YReFe2B2 (R-3m) by ML-r²SCAN+rVV10 -> E_f -0.28 eV per atom
CrNi15Ge4 (P4/mmm) by ML-PBEsol -> E_f -0.24 eV per atom
RbInSe4 (P4/nbm) by ML-HSE06 -> E_f -0.70 eV per atom
TiVCuTe4 (Cmmm) by ML-r2SCAN -> E_f -0.55 eV per atom
ZnCuAl3 (P-3m1) by ML-r2SCAN -> E_f -0.05 eV per atom
Li12AcAl3B2N6O6 (P-1) by ML-r2SCAN -> E_f -1.81 eV per atom
C10H12P4O (P2/c) by ML-r²SCAN+rVV10 -> E_f -0.08 eV per atom
Cr4GaCuNiPb (P2_1/c) by ML-r2SCAN -> E_f 0.06 eV per atom